Estimated by a model fitted to DFT

Q: What does ML-estimated DFT (r2SCAN) give for Zr migration by the interstitial mechanism in SnO2 (space group P42/mnm) (rutile, charge +3)?
A: The migration barrier is 0.94 eV.

Q: What does ML-estimated DFT (r2SCAN) give for diffusion of the $\mathrm{N_{C}}$-$\mathrm{V_{C}}$ complex in 4H-carborundum (space group P6$_{3}$mc) (charge state +1)?
A: The migration barrier is 4.08 eV.

Task: estimate the surrogate DFT (r2SCAN) result for N migration by the interstitial mechanism in Cu2O (space group Pn-3m) (cuprite, charge +1).
Answer: migration barrier 1.05 eV

Q: What does ML-predicted DFT (r2SCAN) give for diffusion of the $\mathrm{N_{W}}$-$\mathrm{V_{W}}$ complex in bcc wolfram (space group Im$\bar{3}$m)?
A: The migration barrier is 1.89 eV.

Q: What does ML-estimated DFT (r2SCAN) give for Ar migration by the interstitial mechanism in Y2O3 (space group Ia-3) (bixbyite, charge 0)?
A: The migration barrier is 1.01 eV.

Q: What does estimated hybrid DFT (HSE06) give for diffusion of interstitial As in fluorite-type calcium difluoride (space group Fm$\bar{3}$m) (charge state +5)?
A: The migration barrier is 2.7 eV.

Q: What does ML-predicted DFT (r2SCAN) give for diffusion of interstitial B in β-trisilicon tetranitride (space group P6$_{3}$/m) (charge state +3)?
A: The migration barrier is 0.56 eV.

Q: What does ML-predicted DFT (r2SCAN) give for diffusion of the $\mathrm{Be_{Si}}$-$\mathrm{V_{Si}}$ complex in diamond-cubic elemental silicon (space group Fd$\bar{3}$m) (charge state -1)?
A: The migration barrier is 1.37 eV.

Task: estimate the ML-estimated DFT (r2SCAN) result for diffusion of interstitial N in corundum aluminium oxide (space group R$\bar{3}$c) (charge state +1).
Answer: migration barrier 2.1 eV

Task: estimate the ML-estimated hybrid DFT (HSE06) result for diffusion of interstitial vanadium in hexagonal lanthanum(III) oxide (space group P$\bar{3}$m1) (charge state +1).
Answer: migration barrier 1.27 eV

Task: estimate the ML-estimated DFT (r2SCAN) result for W migration by the interstitial mechanism in GaSb (space group F-43m) (zinc-blende, charge +2).
Answer: migration barrier 1.02 eV

Task: estimate the surrogate DFT (r2SCAN) result for Cr migration by the vacancy mechanism in Ru (space group P63/mmc) (hcp, on Ru's site, paired with a vacancy of Ru).
Answer: migration barrier 2.15 eV

Q: What does ML-predicted DFT (r2SCAN) give for diffusion of interstitial Co in tetragonal zirconium oxide (space group P4$_{2}$/nmc) (charge state +2)?
A: The migration barrier is 2.26 eV.

Task: estimate the ML-estimated DFT (r2SCAN) result for diffusion of interstitial Hf in β-gallia (space group C2/m) (charge state +2).
Answer: migration barrier 1.78 eV

Task: estimate the estimated DFT (r2SCAN) result for diffusion of interstitial Ge in zinc-blende aluminium arsenide (space group F$\bar{4}$3m) (charge state +4).
Answer: migration barrier 1.98 eV

Q: What does surrogate DFT (r2SCAN) give for diffusion of the $\mathrm{Zn_{N}}$-$\mathrm{V_{N}}$ complex in rock-salt titanium mononitride (space group Fm$\bar{3}$m)?
A: The migration barrier is 4.21 eV.

Task: estimate the ML-predicted DFT (r2SCAN) result for diffusion of interstitial In in wurtzite beryllia (space group P6$_{3}$mc) (charge state +3).
Answer: migration barrier 1.8 eV

Task: estimate the ML-predicted hybrid DFT (HSE06) result for diffusion of interstitial H in wurtzite zinc(II) oxide (space group P6$_{3}$mc) (charge state -1).
Answer: migration barrier 1.2 eV

Task: estimate the estimated DFT (r2SCAN) result for diffusion of interstitial C in zinc-blende ZnTe (space group F$\bar{4}$3m) (charge state +2).
Answer: migration barrier 0.7 eV

Task: estimate the estimated hybrid DFT (HSE06) result for diffusion of the $\mathrm{S_{O}}$-$\mathrm{V_{O}}$ complex in rutile germanium oxide (space group P4$_{2}$/mnm) (charge state +2).
Answer: migration barrier 2.62 eV

Task: estimate the estimated hybrid DFT (HSE06) result for vanadium migration by the interstitial mechanism in SiGe (space group F-43m) (ordered zinc-blende, charge +2).
Answer: migration barrier 1.49 eV

Task: estimate the ML-predicted DFT (r2SCAN) result for Mn migration by the vacancy mechanism in GaAs (space group F-43m) (zinc-blende, on Ga's site, paired with a vacancy of Ga, charge -3).
Answer: migration barrier 2 eV

Task: estimate the ML-DFT (r2SCAN) result for K migration by the interstitial mechanism in BN (space group F-43m) (zinc-blende, charge +1).
Answer: migration barrier 1.76 eV

Q: What does surrogate DFT (r2SCAN) give for diffusion of interstitial Zr in bixbyite scandium(III) oxide (space group Ia$\bar{3}$) (charge state +2)?
A: The migration barrier is 2.08 eV.

Q: What does ML-estimated hybrid DFT (HSE06) give for diffusion of interstitial P in zircon-type hafnium orthosilicate (space group I4$_{1}$/amd) (charge state +3)?
A: The migration barrier is 1.81 eV.

Task: estimate the estimated DFT (r2SCAN) result for diffusion of the $\mathrm{Ga_{Rh}}$-$\mathrm{V_{Rh}}$ complex in fcc metallic rhodium (space group Fm$\bar{3}$m).
Answer: migration barrier 1.76 eV

Q: What does ML-hybrid DFT (HSE06) give for diffusion of the $\mathrm{Se_{O}}$-$\mathrm{V_{O}}$ complex in monoclinic hafnium dioxide (space group P2$_{1}$/c) (charge state +2)?
A: The migration barrier is 2.85 eV.

Task: estimate the ML-DFT (r2SCAN) result for diffusion of interstitial N in zinc-blende gallium(III) phosphide (space group F$\bar{4}$3m) (charge state -1).
Answer: migration barrier 1.49 eV

Q: What does estimated DFT (r2SCAN) give for diffusion of interstitial La in tetragonal stannous oxide (space group P4/nmm) (charge state +3)?
A: The migration barrier is 1.14 eV.

Q: What does ML-DFT (r2SCAN) give for diffusion of interstitial Fe in rutile titania (space group P4$_{2}$/mnm) (charge state +3)?
A: The migration barrier is 1.05 eV.

Task: estimate the surrogate DFT (r2SCAN) result for diffusion of interstitial Cr in rock-salt magnesia (space group Fm$\bar{3}$m) (charge state 0).
Answer: migration barrier 0.54 eV

Q: What does ML-DFT (r2SCAN) give for diffusion of interstitial Cu in zinc-blende indium(III) phosphide (space group F$\bar{4}$3m) (charge state +2)?
A: The migration barrier is 0.71 eV.